Estimates for ideal, clean interfaces

With ML-r2SCAN+rVV10, we obtain for tetragonal V₈N (110) on orthorhombic Cs₂P₃ (111) (remark: this method failed a lab check: work of separation) an ideal work of separation of 1.09 J m-2.
Calculations on Pm-3m PrB6(111) on Im-3m V(100) with ML-r2SCAN+rVV10 yield an ideal work of separation of 3.46 J m-2.
Calculations on cubic Mo₃Si (100) on fcc Al (111) with ML-r2SCAN+rVV10 yield an ideal work of separation of 3.94 J m-2.
Calculations on cubic V₃Sb (100) on orthorhombic Sr₂Si (100) with ML-r2SCAN+rVV10 (remark: this method failed a lab check: work of separation) yield an ideal work of separation of 1.64 J m-2.
Calculations on 413 MAX phase AlTi₄N₃ (0001) on CsCl-type TbZn (110) with ML-r2SCAN+rVV10 yield an ideal work of separation of 3.26 J m-2.
With ML-r2SCAN+rVV10, we obtain for cubic HoTl (111) on rocksaline MgMoN₂ (101̄0) (remark: this method failed a lab check: work of separation) an ideal work of separation of 2.18 J m-2.
Calculations on Pm-3m YbPd(110) on P-3m1 SrMg2Bi2(0001) with ML-r2SCAN+rVV10 (remark: this method failed a lab check: work of separation) yield an ideal work of separation of 1.36 J m-2.
Calculations on P6/mmm YbSi2(11-20) on Pnnm Zr2Se(010) with ML-r2SCAN+rVV10 yield an ideal work of separation of 2.25 J m-2.
Calculations on P63/mmc NiSb(10-10) on Fmmm Cs2P3(100) with ML-r2SCAN+rVV10 (remark: this method failed a lab check: work of separation) yield an ideal work of separation of 0.49 J m-2.
With ML-r2SCAN+rVV10, we obtain for cubic YSb (100) on B2 HoRh (110) an ideal work of separation of 1.67 J m-2.
Calculations on Fdd2 Y3Ge5(011) on Fm-3m NaCl(100) with ML-r2SCAN+rVV10 (remark: this method failed a lab check: work of separation) yield an ideal work of separation of 0.56 J m-2.
With ML-r2SCAN+rVV10, we obtain for bcc V (100) on monoclinic VS₄ (010) (remark: this method failed a lab check: work of separation) an ideal work of separation of 5.23 J m-2.
Calculations on K (110) on a Li₂CO₃ (001) (zabuyelite structure) substrate with ML-r2SCAN+rVV10 (remark: this method failed a lab check: a work of adhesion's change between two substrates) yield an ideal work of separation of 0.5 J m-2.
Calculations on orthorhombic Co₂Si (100) on hexagonal LaGa₂ (0001) with ML-r2SCAN+rVV10 yield an ideal work of separation of 3.32 J m-2.
With ML-r2SCAN+rVV10, we obtain for cubic Ge (100) on cubic AlAs (100) an ideal work of separation of 1.57 J m-2.
Calculations on Fm-3m Pt(100) on Fm-3m Na2S(111) with ML-r2SCAN+rVV10 (remark: this method failed a lab check: work of separation) yield an ideal work of separation of 0.89 J m-2.
With ML-r2SCAN+rVV10, we obtain for P-4m2 InGaSb2(100) [zincblende (110)] on Fm-3m HfO2(110) an ideal work of separation of 0.87 J m-2.
With ML-r2SCAN+rVV10, we obtain for CrB-type NiB (111) on A-type Nd₂O₃ (011̄1) (remark: this method failed a lab check: work of separation) an ideal work of separation of 1.55 J m-2.
Calculations on M'-GdTaO₄ (010) on InSe (0001) [P6₃/mmc] with ML-r2SCAN+rVV10 yield an ideal work of separation of 0.29 J m-2.
Calculations on monoclinic Ta₂Se₃ (101̄) on orthorhombic TiSi (210) with ML-r2SCAN+rVV10 yield an ideal work of separation of 0.73 J m-2.
Calculations on hexagonal Ti (0001) on hexagonal ZnS (101̄0) [4H polytype] with ML-r2SCAN+rVV10 (remark: this method failed a lab check: work of separation) yield an ideal work of separation of 2.39 J m-2.
With ML-r2SCAN+rVV10, we obtain for cubic AlP (111)A on rhombohedral SbI₃ (0001) an ideal work of separation of 0.61 J m-2.
Calculations on C40 NbGe₂ (101̄0) on cubic ZnSe (110) with ML-r2SCAN+rVV10 (remark: this method failed a lab check: work of separation) yield an ideal work of separation of 1.12 J m-2.
With ML-r2SCAN+rVV10, we obtain for cubic TaIr₃ (100) on monoclinic Ta₂O₅ (110) (remark: this method failed a lab check: work of separation) an ideal work of separation of 2.25 J m-2.
Calculations on P6/mmm LaCu2(0001) on R-3 BiI3(0001) with ML-r2SCAN+rVV10 (remark: this method failed a lab check: work of separation) yield an ideal work of separation of 1.58 J m-2.
Calculations on fluorite-type PtIn₂ (110) on WC-type ZrTe (101̄1) with ML-r2SCAN+rVV10 yield an ideal work of separation of 1.93 J m-2.
Calculations on AuCu3-type TmIn₃ (110) on cubic Mo₃Ga (100) with ML-r2SCAN+rVV10 yield an ideal work of separation of 3.04 J m-2.
With ML-r2SCAN+rVV10, we obtain for hexagonal Cr₂AlC (0001) on cubic Ca₃BiN (100) (remark: this method failed a lab check: work of separation) an ideal work of separation of 1.89 J m-2.
With ML-r2SCAN+rVV10, we obtain for Pmc21 AlGaN2(010) [wurtzite (10-10)] on Fddd RuGa2(001) an ideal work of separation of 2.01 J m-2.
With ML-r2SCAN+rVV10, we obtain for hexagonal LiPd (0001) on rock-salt GdSb (100) an ideal work of separation of 2.35 J m-2.
Calculations on orthorhombic Nb₃B₄ (001) on cubic RbCl (100) with ML-r2SCAN+rVV10 (remark: this method failed a lab check: work of separation) yield an ideal work of separation of 0.45 J m-2.
With ML-r2SCAN+rVV10, we obtain for cubic NiAl (111) on hexagonal Zn (0001) an ideal work of separation of 2.97 J m-2.